Estimated by a model fitted to DFT

* ScGe(001) covered by YNi₂(100): surrogate r2SCAN+rVV10 work of interfacial separation 2.64 J m⁻²
* Imma BaAg2(112) on Fm-3m NiSi2(110): surrogate r2SCAN+rVV10 work of interfacial separation 1.68 J m⁻²
* BaI₂(001) covered by MoGe₂(100): surrogate r2SCAN+rVV10 (remark: this method failed a lab check: work of separation) work of interfacial separation 0.64 J m⁻²
* I4/mcm Ni2B(101) on P-3m1 PtSe2(0001): surrogate r2SCAN+rVV10 work of interfacial separation 1.66 J m⁻²
* BiInO₃(110) covered by BaMoO₃(100): surrogate r2SCAN+rVV10 (remark: this method failed a lab check: work of separation) work of interfacial separation 1.54 J m⁻²
* P6/mmm CoSn(10-10) on Fm-3m SrF2(111): surrogate r2SCAN+rVV10 (remark: this method failed a lab check: work of separation) work of interfacial separation 0.52 J m⁻²
* Ca(110) covered by Pd(110): surrogate r2SCAN+rVV10 work of interfacial separation 3.73 J m⁻²
* AgScO₂(0001) covered by Pt(111): surrogate r2SCAN+rVV10 (remark: this method failed a lab check: work of separation) work of interfacial separation 1.91 J m⁻²
* P6/mmm LaGa2(10-11) on Pm-3m LaPd3(111): surrogate r2SCAN+rVV10 work of interfacial separation 2.12 J m⁻²
* PbI₂(0001) [4H polytype] covered by SrBi₂Ta₂O₉(100): surrogate r2SCAN+rVV10 work of interfacial separation 0.27 J m⁻²
* Pm-3m HoHg(110) on Ia-3 In2O3(110): surrogate r2SCAN+rVV10 (remark: this method failed a lab check: work of separation) work of interfacial separation 3.29 J m⁻²
* Fm-3m PaAs(100) on P63/mmc Hf(10-11): surrogate r2SCAN+rVV10 work of interfacial separation 2.74 J m⁻²
* In(101) on Li2SiO3(100) (lithium metasilicate structure): surrogate r2SCAN+rVV10 (remark: this method failed a lab check: a work of adhesion's change between two substrates) work of separation (WoS) 0.3 J m⁻²
* Nb₅Se₄(110) covered by Zr₂Ni(110): surrogate r2SCAN+rVV10 work of interfacial separation 2.34 J m⁻²
* Na₂Se(110) covered by AgInO₂(01-12): surrogate r2SCAN+rVV10 work of interfacial separation 0.91 J m⁻²
* RbLuS₂(0001) covered by MgAg(111): surrogate r2SCAN+rVV10 (remark: this method failed a lab check: work of separation) work of interfacial separation 0.33 J m⁻²
* BaZrO₃(100) covered by K₂Te(111): surrogate r2SCAN+rVV10 work of interfacial separation 0.51 J m⁻²
* CaPdF₆(01-12) covered by VN(100): surrogate r2SCAN+rVV10 (remark: this method failed a lab check: work of separation) work of interfacial separation 2.82 J m⁻²
* Ti(0001) coating on polar orthorhombic hafnia-structured HfO₂(210): surrogate r2SCAN+rVV10 (remark: this method failed a lab check: a work of adhesion's change between two substrates) work of separation (WoS) 2.51 J m⁻²
* PdGe(011) covered by ScGe₂(001): surrogate r2SCAN+rVV10 work of interfacial separation 1.82 J m⁻²
* V(100) covered by Hf₂S(10-12): surrogate r2SCAN+rVV10 work of interfacial separation 3.63 J m⁻²
* Na(100) covered by YPd₃(111): surrogate r2SCAN+rVV10 work of interfacial separation 1.34 J m⁻²
* Ti₂GaN(0001) covered by ZrB₁₂(111): surrogate r2SCAN+rVV10 work of interfacial separation 8.41 J m⁻²
* V₂MoO₈(010) covered by CoGe(001): surrogate r2SCAN+rVV10 (remark: this method failed a lab check: work of separation) work of interfacial separation 2.12 J m⁻²